Approximate values from a learned model (not calculations)

film of HfMo<sub>2</sub>(110) (Fd-3m) on BN(0001) (P6<sub>3</sub>/mmc) | ML-r2SCAN+rVV10 with HSE06 band edges (remark: this method failed a lab check) | electron barrier: 2.00 eV
P42/mnm RuO2(100) on F-43m LiZnN(110) | ML-r2SCAN+rVV10 with HSE06 band edges (remark: this method failed a lab check) | electron barrier: 1.27 eV
Pm-3m ScPd3(111) on P-4m2 AlGaAs2(001) [zincblende (100)] | ML-r2SCAN+rVV10 with HSE06 band edges (remark: this method failed a lab check) | electron barrier: 1.01 eV
film of MnSb(10-11) (P6<sub>3</sub>/mmc) on TaRuSb(100) (F-43m) | ML-r2SCAN+rVV10 with HSE06 band edges (remark: this method failed a lab check) | electron barrier: 0.40 eV
I4/mcm CuAl2(211) on R-3m Bi2Se3(0001) | ML-r2SCAN+rVV10 with HSE06 band edges (remark: this method failed a lab check) | electron barrier: -0.84 eV
film of TaB<sub>2</sub>(0001) (P6/mmm) on TlInSe<sub>2</sub>(100) (I4/mcm) | ML-r2SCAN+rVV10 with HSE06 band edges (remark: this method failed a lab check) | electron barrier: 0.16 eV
film of HfIr<sub>3</sub>(110) (Pm-3m) on SiS<sub>2</sub>(010) (Ibam) | ML-r2SCAN+rVV10 with HSE06 band edges (remark: this method failed a lab check) | electron barrier: 1.96 eV
film of Ba<sub>3</sub>SnO(110) (Pm-3m) on TaBO<sub>4</sub>(110) (I4<sub>1</sub>/amd) | ML-r2SCAN+rVV10 with HSE06 band edges (remark: this method failed a lab check) | electron barrier: 0.61 eV
Im-3m Nb(110) on F-43m ZnTe(110) | ML-r2SCAN+rVV10 with HSE06 band edges (remark: this method failed a lab check) | electron barrier: 0.67 eV
film of Au(100) (Fm-3m) on YN(100) (Fm-3m) | ML-r2SCAN+rVV10 with HSE06 band edges (remark: this method failed a lab check) | electron barrier: 0.15 eV
film of Mg(0001) (P6<sub>3</sub>/mmc) on Al<sub>2</sub>Se<sub>3</sub>(0001) (R-3m) | ML-r2SCAN+rVV10 with HSE06 band edges (remark: this method failed a lab check) | electron barrier: 0.03 eV
I41/amd MoB(001) on R-3m NaYS2(10-14) | ML-r2SCAN+rVV10 with HSE06 band edges (remark: this method failed a lab check) | electron barrier: 0.96 eV
film of Sr(10-10) (P6<sub>3</sub>/mmc) on Sr<sub>3</sub>Ti<sub>2</sub>O<sub>7</sub>(001) (I4/mmm) | ML-r2SCAN+rVV10 with HSE06 band edges (remark: this method failed a lab check) | electron barrier: 0.09 eV
P63/mmc WB2(10-12) on I-42d AgGaSe2(110) | ML-r2SCAN+rVV10 with HSE06 band edges (remark: this method failed a lab check) | electron barrier: 0.16 eV
film of Bi(0001) (R-3m) on AlN(10-10) (P6<sub>3</sub>mc) | ML-r2SCAN+rVV10 with HSE06 band edges (remark: this method failed a lab check) | electron barrier: 3.14 eV
film of Pa(101) (I4/mmm) on In<sub>2</sub>O<sub>3</sub>(100) (Ia-3) | ML-r2SCAN+rVV10 with HSE06 band edges (remark: this method failed a lab check) | electron barrier: -0.65 eV
film of TaTe<sub>2</sub>(20-1) (C2/m) on Ag<sub>4</sub>SiO<sub>4</sub>(101) (P4<sub>2</sub>/n) | ML-r2SCAN+rVV10 with HSE06 band edges (remark: this method failed a lab check) | electron barrier: 1.03 eV
film of Rh(110) (Fm-3m) on CaF<sub>2</sub>(110) (Fm-3m) | ML-r2SCAN+rVV10 with HSE06 band edges (remark: this method failed a lab check) | electron barrier: 3.66 eV
film of PtSb(10-10) (P6<sub>3</sub>/mmc) on Si(100) (Fd-3m) | ML-r2SCAN+rVV10 with HSE06 band edges (remark: this method failed a lab check) | electron barrier: 0.70 eV
film of NdSb(100) (Fm-3m) on Ba<sub>5</sub>Nb<sub>4</sub>O<sub>15</sub>(0001) (P-3m1) | ML-r2SCAN+rVV10 with HSE06 band edges (remark: this method failed a lab check; 4f levels left out) | electron barrier: 0.40 eV
film of TaN(10-10) (P-6m2) on LaScO<sub>3</sub>(100) (Pnma) | ML-r2SCAN+rVV10 with HSE06 band edges (remark: this method failed a lab check) | electron barrier: 2.73 eV
P63/mmc Hf(10-11) on C2/c NdNbO4(010) | ML-r2SCAN+rVV10 with HSE06 band edges (remark: this method failed a lab check; 4f levels left out) | electron barrier: 0.68 eV
P6/mmm YSi2(10-11) on P-3m1 CaI2(0001) | ML-r2SCAN+rVV10 with HSE06 band edges (remark: this method failed a lab check) | electron barrier: 1.08 eV
Fm-3m Ag(100) on Pnma YCuS2(100) | ML-r2SCAN+rVV10 with HSE06 band edges (remark: this method failed a lab check) | electron barrier: 0.76 eV